Estimated by a model fitted to DFT

crystal  space group  case  functional  remark  result
monoclinic Ga2O3  -  first-neighbour pair formed by Zn on the Ga sublattice and P on the Ga sublattice  surrogate HSE06  -  stabilization energy of the pair in P_Ga(0) + Zn_Ga(-1) → P_Ga–Zn_Ga(-1) 0.22 eV
C  Fd-3m  vacancy-mediated silver diffusion, diamond-cubic, on C's site, paired with a vacancy of C, charge +1  ML-predicted HSE06  -  activation energy for migration 8.3 eV
monoclinic ZrO2  P21/c  first-neighbour pair formed by Sn occupying one Zr site and interstitial O  ML-estimated HSE06  -  binding energy of the complex formed via Sn_Zr(0) + O_i(+2) → Sn_Zr–O_i(+2) 0.13 eV
ZnTe  F-43m  silicon migration by the interstitial mechanism, zinc-blende, charge +4  estimated r2SCAN  -  migration enthalpy 1.25 eV
zinc-blende GaAs  F-43m  tantalum atom occupying a gallium site paired with substitutional zinc on the gallium sublattice  ML-estimated HSE06  -  binding energy (positive if they attract) (between neutral defects) 1.29 eV
monoclinic HfO2  -  interstitial Fe beside substitutional W on the Hf sublattice  surrogate HSE06  shallow levels aren't counted  transition level for 0/-1 relative to the VBM 4.66 eV
α-GaN  -  In at a Ga site paired with a N vacancy  surrogate HSE06  -  stabilization energy of the pair in In_Ga(0) + v_N(0) → In_Ga–v_N(0) 0.75 eV
zinc-blende GaSb  -  Be atom occupying a Ga site next to Br in place of one Sb atom  estimated HSE06  shallow levels aren't counted  thermodynamic +1/0 level above the valence band 0.58 eV
α-Al2O3  -  As substituting for Al next to a W_Al substitution  ML-HSE06  -  pair binding energy for a Fermi level at the valence band's top -2.34 eV
silicon  -  interstitial Ni atom adjacent to Ag substituting for Si  surrogate HSE06  -  charge-conserving binding energy for Ag_Si(0) + Ni_i(0) → Ag_Si–Ni_i(0) 0.8 eV
sinoite (Si2N2O)  -  missing Si atom beside As in place of one N atom  surrogate HSE06  shallow levels aren't counted  location of ε(+1/0) above the valence band edge 2.11 eV
alpha-quartz SiO2  -  Al atom occupying a Si site paired with interstitial Li  ML-predicted HSE06  -  pair binding energy at total charge 0 1.28 eV